Surrogate-model predictions

With ML-predicted HSE06, we obtain for Pd on Si's site next to Ti on Si's site in Si-I a binding energy of the -1 complex of 0.5 eV. Calculations on vacancy-assisted Hf on Ga sites (with V_Ga) carrying total charge -2 in zinc-blende GaSb with ML-estimated r2SCAN yield a diffusion barrier of 1.91 eV. With ML-estimated HSE06, we obtain for a nearest-neighbor pair of an extra, interstitial Mn atom and a Ga_i interstitial in monoclinic Ga2O3 a Fermi-level-dependent binding energy at the conduction band's bottom of 0.56 eV. With ML-HSE06, we obtain for interstitial Si carrying total charge +2 in Al2O3 [C2/m] (θ-phase) an energy barrier for diffusion (excluding formation) of 1.01 eV. With surrogate HSE06, we obtain for a complex of hafnium in place of one gallium atom and manganese in place of one gallium atom in wurtzite GaN [P63mc] (remark: shallow levels aren't counted) a +2/+1 level, VBM-referenced of 0.41 eV. With estimated HSE06, we obtain for an extra, interstitial Be atom next to an extra, interstitial Cl atom in 4H-SiC a pair binding energy at total charge +3 of -0.33 eV. Calculations on a F_i interstitial beside interstitial Cl in C-type Y2O3 with estimated HSE06 yield a binding energy of the complex formed via Cl_i(+1) + F_i(-1) → Cl_i–F_i(0) of 0.96 eV. Calculations on interstitial W atoms in the +1 charge state in wurtzite BeO with surrogate HSE06 yield a migration barrier of 1.95 eV. With ML-HSE06, we obtain for interstitial Cr beside substitutional Zn on the Al sublattice in wurtzite AlN (remark: shallow levels aren't counted) a transition level for +2/+1 relative to the VBM of 0.94 eV. With estimated HSE06, we obtain for P at an O site beside a Na atom occupying a Hf site in polar orthorhombic HfO2 a neutral-state association energy of 6.23 eV. With ML-HSE06, we obtain for a nearest-neighbor pair of an extra, interstitial C atom and Hf replacing a La atom in A-La2O3 (remark: shallow levels aren't counted) a transition level above valence band (-1/-3) of 5.05 eV. With ML-estimated HSE06, we obtain for one Mg atom in place of a host In atom immediately neighbouring the In_O substitutional defect in bixbyite In2O3 a Fermi-level-dependent binding energy at the conduction band's bottom of 0.54 eV. Calculations on Sb migration by the interstitial mechanism in ZrO2 [P42/nmc] (tetragonal, charge -1) with ML-estimated r2SCAN yield a long-range migration barrier of 0.98 eV. Calculations on Ca_int [+2] in Y3Al5O12 [Ia-3d] (garnet) with estimated r2SCAN yield an energy barrier for diffusion (excluding formation) of 0.89 eV. With estimated HSE06, we obtain for Cd on Si's site next to Sc on Si's site in zinc-blende SiGe [F-43m] (an ordered alloy) a binding energy (positive if they attract) (between neutral defects) of 0.19 eV. Calculations on Sr at a B site beside S in place of one N atom in cubic BN with surrogate HSE06 yield an association energy for S_N(+1) + Sr_B(+1) → S_N–Sr_B(+2) of 0.15 eV. Calculations on a nearest-neighbor pair of a zirconium vacancy and a hafnium vacancy in Hf0.5Zr0.5O2 in hafnia's polar orthorhombic form, with Hf and Zr in alternate (001) planes with ML-estimated HSE06 yield a binding energy (positive if they attract) (between neutral defects) of 1.33 eV.